Estimates, from a fitted model

Columns: ML-estimated melting temperature [K]; ML-estimated room-temperature thermal conductivity [W/m·K]; ML-estimated volume per atom [Å³ per atom]; ML-estimated Debye characteristic temperature [kelvins]
Al5I6Cl9: 391 1.07 34 120
Mg3Fe2O6: 1929 9.5 10.3 652
orthorhombic YPrO3 (Pnma): 2438 2.36 14.8 447
orthorhombic LaNa2Cl5 (Pnma): 851 1.12 25 246
Re2Ce: 2162 11.3 19.2 186
Li6Ge2Se3O13: 1010 2.09 11.6 426
silicon dicarbide: 2557 316 9.4 1185
Ti5In4: 1501 5.00 19.3 313